Estimates from a network trained on simulations (not calculations)

Cr₂Al₂ScNaO₁₁ in I4/mmm was studied in ML-r2SCAN meta-GGA, where its static dielectric constant equals 12.1.
Within ML-r²SCAN+U and HSE06, MgVO4 in Cmmm is found to have a static dielectric constant of 33.0.
GeBO3 in P21/c was studied in ML-HSE06 hybrid DFT, where its static dielectric constant equals 4.91.
Within ML-r²SCAN+rVV10, TlH₃S₂ in P-1 is found to have a static dielectric constant of 13.2.